compound	functional	remark	form. energy [eV per atom]
amorphous Ge21As18Te61	ML-r2SCAN+D3	a learned potential made the glass	0.08
melt-quenched amorphous Ge<sub>37</sub>Sb<sub>6</sub>Te<sub>57</sub>	ML-r2SCAN+D3	a learned potential made the glass	0.04
melt-quenched amorphous Si<sub>0.86</sub>Y<sub>0.07</sub>Al<sub>0.07</sub>O<sub>1.551</sub>N<sub>0.253</sub>	ML-r2SCAN	a learned potential made the glass	-2.67
melt-quenched amorphous 66.7SiO<sub>2</sub>-20Y<sub>2</sub>O<sub>3</sub>-9.3Sc<sub>2</sub>O<sub>3</sub>-4Al<sub>2</sub>O<sub>3</sub> (mol%)	ML-r2SCAN	a learned potential made the glass	-3.31
amorphous Ge19As19Te58Se4	ML-r2SCAN+D3	a learned potential made the glass	0.07
melt-quenched amorphous Ge<sub>38</sub>Al<sub>13</sub>Se<sub>49</sub>	ML-r2SCAN+D3	a learned potential made the glass	-0.31
melt-quenched amorphous 22Ta<sub>2</sub>O<sub>5</sub>-41.5SiO<sub>2</sub>-36.6TiO<sub>2</sub> (mol%)	ML-r2SCAN	a learned potential made the glass	-2.92
melt-quenched amorphous 51.6MgO-38.5SiO<sub>2</sub>-5.5Al<sub>2</sub>O<sub>3</sub>-4.4Ta<sub>2</sub>O<sub>5</sub> (mol%)	ML-r2SCAN	a learned potential made the glass	-2.95
melt-quenched amorphous Si<sub>0.62</sub>Sr<sub>0.38</sub>O<sub>0.914</sub>N<sub>0.471</sub>	ML-r2SCAN	a learned potential made the glass	-2.43
amorphous La60S25Y15 oxynitride with 11% N	ML-r2SCAN	a learned potential made the glass	-3.14
amorphous As27Si13S60	ML-r2SCAN+D3	a learned potential made the glass	-0.29
melt-quenched amorphous Ga<sub>22</sub>Si<sub>18</sub>Sb<sub>7</sub>Se<sub>53</sub>	ML-r2SCAN+D3	a learned potential made the glass	-0.36
melt-quenched amorphous 78.9SiO<sub>2</sub>-13TiO<sub>2</sub>-4.3Sc<sub>2</sub>O<sub>3</sub>-3.8La<sub>2</sub>O<sub>3</sub> (mol%)	ML-r2SCAN	a learned potential made the glass	-3.05
melt-quenched amorphous Si<sub>24</sub>Sb<sub>4</sub>Te<sub>66</sub>Se<sub>6</sub>	ML-r2SCAN+D3	a learned potential made the glass	0.00
melt-quenched amorphous 71SiO<sub>2</sub>-23.2Ta<sub>2</sub>O<sub>5</sub>-5.8Y<sub>2</sub>O<sub>3</sub> (mol%)	ML-r2SCAN	a learned potential made the glass	-3.00
amorphous Si62Sc19Ti19 oxynitride with 11% N	ML-r2SCAN	a learned potential made the glass	-2.85
melt-quenched amorphous 45.5Al<sub>2</sub>O<sub>3</sub>-29.1La<sub>2</sub>O<sub>3</sub>-18.2SiO<sub>2</sub>-7.3Ta<sub>2</sub>O<sub>5</sub> (mol%)	ML-r2SCAN	a learned potential made the glass	-3.33
melt-quenched amorphous As<sub>19</sub>Sb<sub>14</sub>Se<sub>23</sub>Te<sub>44</sub>	ML-r2SCAN+D3	a learned potential made the glass	0.02
melt-quenched amorphous 78SiO<sub>2</sub>-16.5Ta<sub>2</sub>O<sub>5</sub>-5.5Y<sub>2</sub>O<sub>3</sub> (mol%)	ML-r2SCAN	a learned potential made the glass	-2.99
amorphous S78Ta22 oxide	ML-r2SCAN	a learned potential made the glass	-2.18
melt-quenched amorphous Sb<sub>8</sub>Ga<sub>9</sub>As<sub>10</sub>Si<sub>73</sub>	ML-r2SCAN+D3	a learned potential made the glass	-0.34
melt-quenched amorphous 60.1SiO<sub>2</sub>-30.1La<sub>2</sub>O<sub>3</sub>-9.8Al<sub>2</sub>O<sub>3</sub> (mol%)	ML-r2SCAN	a learned potential made the glass	-3.35
amorphous Si56Al44 oxynitride with 27% N	ML-r2SCAN	a learned potential made the glass	-2.42
melt-quenched amorphous 70.7SiO<sub>2</sub>-11.6Ta<sub>2</sub>O<sub>5</sub>-10.4Al<sub>2</sub>O<sub>3</sub>-7.3TiO<sub>2</sub> (mol%)	ML-r2SCAN	a learned potential made the glass	-2.95
melt-quenched amorphous Ge<sub>22</sub>As<sub>18</sub>Se<sub>60</sub>	ML-r2SCAN+D3	a learned potential made the glass	-0.11
melt-quenched amorphous Sb<sub>28</sub>Ge<sub>17</sub>S<sub>55</sub>	ML-r2SCAN+D3	a learned potential made the glass	-0.19
melt-quenched amorphous Ge<sub>10</sub>Si<sub>10</sub>S<sub>52</sub>Te<sub>28</sub>	ML-r2SCAN+D3	a learned potential made the glass	-0.23
melt-quenched amorphous Te<sub>11</sub>Ga<sub>89</sub>	ML-r2SCAN+D3	a learned potential made the glass	-0.44
amorphous Si97Ti3 oxide	ML-r2SCAN	a learned potential made the glass	-2.92
melt-quenched amorphous Si<sub>0.82</sub>Ta<sub>0.18</sub>O<sub>1.469</sub>N<sub>0.414</sub>	ML-r2SCAN	a learned potential made the glass	-2.41
melt-quenched amorphous As<sub>35</sub>Ge<sub>21</sub>Se<sub>38</sub>Te<sub>6</sub>	ML-r2SCAN+D3	a learned potential made the glass	-0.03
amorphous As72Sr28 oxide	ML-r2SCAN	a learned potential made the glass	-2.19